Wherever a method is named below, the value is a machine-learned estimate of what it would give, not a calculation or measurement. Some random noise has been added.

We report the estimated r2SCAN relaxed work of adhesion for an interface holding 12.0 atoms/nm² of B between Nb(110) and HfSiO4(101) (zircon structure) (remark: not checked against measurements) as 0.9 J/m2.
With exchange and correlation described by estimated r2SCAN, the relaxed separation energy per unit area for Sb(0001) on C40-type TaSi2(10-11) with C at a dose of 1.3e15 cm^-2 where the two meet (remark: not checked against measurements) is about 0.1 J/m2.
According to estimated r2SCAN+rVV10, the work of separation for bixbyite-type In2O3(110) covered first with C at a dose of 1.1e15 cm^-2 and then with Ni(001) (remark: this method failed a lab check: a work of adhesion's change between two substrates) equals 1.6 J/m2.
The estimated r2SCAN+rVV10 data give the relaxed separation work (lower of the values for leaving the impurity on the film or on the substrate) for the Zn(0001)-on-MoSi2(110) (molybdenum disilicide structure) interface carrying 1.1e15 atoms/cm² of N (remark: this method has passed no lab check, and failed one on pairs that react) as about 1.4 J/m2.
At the estimated r2SCAN level, the work of separation for the In(101)/ZnO(11-20) (wurtzite structure) interface after the addition of 6.9e14 S atoms per square centimetre (remark: not checked against measurements) is 0.8 J/m².
Property: relaxed separation work; system: TaN-ended ε-Fe2N-type Ta2N(10-11) covered first with 7.1 B atoms per square nanometre and then with Ba(110) (remark: this method has passed no lab check, and failed one on pairs that react); estimated r2SCAN+rVV10 value: 2.28 J/m2.
Note that the estimated r2SCAN+rVV10 relaxed separation energy per unit area for the Mo(110)/β-gallia-type Ga2O3(100) interface with C at 0.60 monolayer coverage (remark: this method failed a lab check: a work of adhesion's change between two substrates) is about 1.0 J/m².
When W(110) in contact with rhombohedral perovskite-type LaAlO3(10-14) across an interface containing Si impurities at 1.1e15 cm⁻² (remark: this method failed a lab check: a work of adhesion's change between two substrates) is treated with estimated r2SCAN+rVV10, the work of separation (relaxed, with the impurity staying on whichever surface gives the lower energy) is 2.2 J/m².
Note on a layer of Sn(100) on a substrate of corundum-type Al2O3(0001) with an amount of F equivalent to 1.33 ML sandwiched between them (remark: not checked against measurements): relaxed work of separation (impurity left on the energetically preferred surface) with estimated r2SCAN is about 1.2 J/m².
The estimated r2SCAN result for the separation energy per unit area (after relaxation, impurity kept on the side that minimizes the energy) of the Rh(111)/TiN(001) (rock salt structure) stack with an amount of Zr equivalent to 0.20 ML between the layers (remark: not checked against measurements) is 2.1 J/m2.
Method: estimated r2SCAN; property: work of separation after relaxation; structure: Sn(100) in contact with Mo-ended SrMoO3(001) (cubic perovskite structure) across an interface containing 2.1e14 atoms/cm² of B (remark: not checked against measurements); value: 1.4 J/m2.
In this work, the interfacial work of separation (both surfaces relaxed, impurity retained by the one that binds it more strongly) for the Sn(100)/anti-anatase-type Mo2N(101) interface after the addition of Cl at 1.12 monolayer coverage (remark: this method has passed no lab check, and failed one on pairs that react) at the estimated r2SCAN+rVV10 level is 0.6 J/m2.
